Surrogate-model predictions

{"formula": "CoAl(110)/CoSi(001) (FeSi structure) interface", "xc": "ML-estimated r2SCAN+rVV10", "remark": "this method has passed no lab check, and failed one on pairs that react", "work of separation [J/m²]": 3.6}
{"formula": "ZrW₂(111) grown on Fe(110)", "xc": "ML-estimated r2SCAN+rVV10", "work of separation [J/m²]": 5.4}
{"formula": "ScPt₃(110) grown on Co₂FeSi(110)", "xc": "ML-estimated r2SCAN+rVV10", "work of separation [J/m²]": 4.6}
{"formula": "Pb(111) grown on LaNi₂(111)", "xc": "ML-estimated r2SCAN+rVV10", "work of separation [J/m²]": 2}